Crystal, Space group, System, Method, Remark, Result
Ca4Al14Zn3Ga14, Fm-3m, (110) surface, ML-DFT (r2SCAN), -, H adsorption energy (r2SCAN) -0.40 eV
terbium nickel germanide TbNiGe2, "Immm, no. 71", -, ML-DFT (r2SCAN), -, ΔE_f -0.74 eV per atom
chalcopyrite CdSiSb2, -, point defect Al_Si, ML-r2SCAN+rVV10 with HSE06 band edges, further charges may be stable, ε(0/-) − E_v 0.00 eV
"amorphous arsenic-tellurium-selenium (12 at.% As, 46 at.% Te and 42 at.% Se)", -, -, ML-r2SCAN+D3, a learned potential made the glass, formation energy E_f 0.08 eV per atom
tin molybdenum oxide SnMoO5, "Cc, no. 9", "migration of the Sn interstitial, ion charge: 2, path: the easiest", ML-r2SCAN on a learned potential's paths, -, diffusion energy barrier 1.02 eV
"amorphous germanium-tellurium-selenium (26 at.% Ge, 64 at.% Te and 10 at.% Se)", -, -, ML-DFT (r2SCAN), a learned potential made the glass, zero-frequency dielectric constant 24.1
rubidium scandium sulfide Rb3Sc8S12, "P2/m, no. 10", -, ML-r2SCAN+rVV10, -, estimated bandgap energy 0.00 eV
a-Zn-Hf-O (cation ratio Zn:Hf = 52:48), -, -, ML-r2SCAN+rVV10, a learned potential made the glass, ΔE_f -2.79 eV per atom